Approximate values from a learned model (not simulated directly).

## Co2FeSi (Ama2), (100) surface
ML-r²SCAN results
surface energy per unit area: 2.21 J/m^2

## K2VBr2F4 (Fmmm)
ML-HSE06 results
predicted electronic band gap: 2.81 eV

## Nb3Sc on amorphous Al2O3
ML-r²SCAN results
remark: a learned potential made the glass
work of adhesion Wad for rigid separation: 3.68 J/m^2

## Pm-3m NiAl(111) on Pnnm FeSe2(101)
ML-r2SCAN+rVV10 with HSE06 band edges results
remark: this method failed a lab check
Ec − EF at the interface: 1.02 eV